{"formula": "NbY on amorphous HfO2", "xc": "ML-r2SCAN meta-GGA", "remark": "a learned potential made the glass; this method failed a lab check", "WF_eff [eV]": 3.3}
{"formula": "W3V gate on a-Al2O3", "xc": "ML-r2SCAN meta-GGA", "remark": "a learned potential made the glass; this method failed a lab check", "WF_eff [eV]": 4.0}
{"formula": "Ir3Be gate on a-ZrO2", "xc": "ML-r2SCAN meta-GGA", "remark": "a learned potential made the glass; this method failed a lab check", "WF_eff [eV]": 4.6}
{"formula": "Nb3Sc on amorphous HfSiO4 with 2 O/nm² between them", "xc": "ML-r2SCAN meta-GGA", "remark": "a learned potential made the glass; this method failed a lab check", "WF_eff [eV]": 3.9}